Neural-network predictions for materials that may not exist (not simulated directly):

KTa(SbO4)2 (P-3m1) was studied in ML-r2SCAN meta-GGA, where its estimated band gap equals 3.20 eV. hexagonal WS$_2$(0001) grown on cubic CdF$_2$(111) was studied in ML-r2SCAN+rVV10 (remark: this method failed a lab check), where its work per unit area to separate the interface into two free surfaces equals 0.36 J/m2. orthorhombic CuAl$_2$O$_4$ (Ama2) was studied in ML-r2SCAN meta-GGA, where its ion-clamped dielectric constant equals 3.50. monoclinic YCs$_3$I$_6$ (11$\bar{1}$) (P2$_1$/c) was studied in ML-r2SCAN+rVV10, where its valence band maximum below the vacuum level equals 5.73 eV.